These calculated values have been blurred a little, so none is exact

crystal & space group & system & functional & remark & result \\
\hline
zinc-blende InP & - & Cd substituting for In adjacent to Zn at a site normally held by In & approximate HSE06 & - & complex binding energy with E_F at the conduction band's bottom -0.06 eV \\
wurtzite AlN & - & 1NN complex of a single N vacancy with the Al monovacancy & approximate HSE06 & v_Al can rearrange into a lower defect & binding energy with the Fermi level at the valence band's top 1.42 eV \\
3C-SiC & - & B on C's site next to interstitial H & approximate HSE06 & - & fixed-charge binding energy (q = +1) 1.15 eV \\
cubic BN & - & V_B-H_i pair & approximate HSE06 & - & defect-pair binding energy for v_B(-2) + H_i(+1) → v_B–H_i(-1) 6.5 eV \\
hexagonal La2O3 & - & F substituting for O and the O vacancy side by side & approximate HSE06 & - & binding energy of the pair in charge state -3 0.51 eV \\
monoclinic HfO2 & - & In on Hf's site next to Sc on Hf's site & approximate HSE06 & the host may rearrange around In_Hf–Sc_Hf(+1); the host may rearrange around In_Hf(+1) & complex binding energy, In_Hf(+1) + Sc_Hf(0) → In_Hf–Sc_Hf(+1) 0.53 eV \\
wurtzite ZnO & P63mc & nearest-neighbour configuration of S occupying one O site and substitutional Al on the Zn site & approximate HSE06 & - & neutral binding energy -0.93 eV \\
baddeleyite (ZrO2) & - & missing O atom beside a Ca_Zr substitution & approximate HSE06 & - & complex binding energy, Ca_Zr(-2) + v_O(+2) → Ca_Zr–v_O(0) 1.18 eV \\
α-quartz SiO2 & P3221 & C at a site normally held by Si and the Cu interstitial on neighbouring sites & approximate HSE06 & C_Si–Cu_i(-3) can rearrange into a lower defect; the host may rearrange around C_Si–Cu_i(-3); some electrons of C_Si–Cu_i(-3) may be the host's own; C_Si–Cu_i(-3) may not be converged; C_Si–Cu_i can rearrange into a lower defect; some electrons of C_Si(-2) may be the host's own; the host may rearrange around C_Si(-2); the host may rearrange around Cu_i(-1) & pair binding energy at total charge -3 2.03 eV \\